Predictions of a model fitted to DFT for known or invented materials (not calculations).

CuCaP2O7 (P-1) / ML-r²SCAN (remark: without LO-TO splitting) / maximum zone-center phonon frequency (no LO-TO splitting) 1193 cm^-1
Ac2PH2Br (P-3m1) / ML-HSE / optical permittivity ε_opt 6.47
GaP–GaAs heterointerface, (001) orientation, at the in-plane lattice constant of InP / ML-HSE06 + SOC (remark: this method failed a lab check) / ΔE_v (GaP relative to GaAs) -0.21 eV
Sr3P14 (P21/c), O on P's site / ML-DD-RSH-CAM (remark: further charges may be stable) / acceptor ionization energy (−/0) 1.80 eV
GaP0.6875As0.3125–GaSb0.0625As0.9375 heterointerface, (001) orientation, at the in-plane lattice constant of Al0.25Ga0.75P / ML-HSE06 + SOC (remark: this method failed a lab check) / ΔE_c (GaAs0.9375Sb0.0625 relative to GaAs0.3125P0.6875) -0.17 eV
NaHg2BSe4 (I-4), (132) slab / ML-r²SCAN / surface energy σ 0.21 J/m²
La6O8Se (R-3) / ML-r²SCAN / formation energy from the elements -3.53 eV per atom
Pm-3m CsPbCl3(100)/Fm-3m Na2O(110) interface / ML-r²SCAN+rVV10 with HSE06 band edges / ΔE_v (CsPbCl3 relative to Na2O) 1.11 eV